Estimates from a network trained on simulations for materials that may not exist (not calculations):

- Ca4DyAl9Zn2Pt7 (space group Cm): ML-r2SCAN meta-GGA E_coh with spin-orbit coupling 4.58 eV atom⁻¹
- Sc4V2Bi2Te2Se (space group P2/m): ML-r2SCAN meta-GGA E_coh with spin-orbit coupling 4.18 eV atom⁻¹
- Ca8Sc6Cu3Sn3N4 (space group R3m): ML-r2SCAN meta-GGA E_coh with spin-orbit coupling 4.31 eV atom⁻¹
- BaSrGeBiPd4 (space group Pnma): ML-r2SCAN meta-GGA E_coh with spin-orbit coupling 3.93 eV atom⁻¹